Properties predicted by machine learning for known or invented materials (not first-principles results).

NaTbO₂ in R3̄m was studied in ML-r2SCAN, where its hole effective mass along the c axis equals 5.3 mₑ.
Within ML-r2SCAN, Fe₈Co₁₂Ni₁₅W₅ in P2 (remark: probably metallic, and in good metals electrons carry most of the heat) is found to have a lower limit of lattice thermal conductivity of 1.29 W/m·K.
Within ML-r²SCAN+U, GePdF₆ in R3̄ is found to have an estimated dE_g^dir/d ln V of -0.88 eV.
Ga2SiO5 in Cmcm was studied in ML-r2SCAN, where its elastic stiffness constant C11 equals 337 GPa.
LiYP₂O₇ in P2₁ (T/K = 300) was studied in ML-r2SCAN, where its c-axis lattice thermal conductivity equals 2.11 W/m·K.
RhGe in Fddd was studied in ML-r2SCAN, where its unscreened free-carrier plasma energy ħω_p equals 2.73 eV.
Mg2Cu6Al5 in Pm-3 was studied in ML-r2SCAN, where its average sound velocity equals 4.03 km/s.
SrCa₃Be₈As₈ in P4/mmm was studied in ML-r2SCAN, where its band gap pressure coefficient equals -22 meV/GPa.
Within ML-r2SCAN, Zn2Ga3Pt3F3 in I-4m2 is found to have a position of the lowest plasmon resonance of 9.8 eV.
Within ML-r2SCAN, Ta₁₇Si₃MoC₁₂ in Pmn2₁ is found to have a wavelength of the reflectance dip of 483 nm.
Within ML-r²SCAN+rVV10 shifted to the HSE06 gap, Nd₃Au₃Sb₄ in I4̄3d is found to have a static refractive index n(0) of 4.73.
Hf₆In₄Cu₅Te₃ in I4/m was studied in ML-r2SCAN, where its reflectivity at 650 nm equals 50.3 %.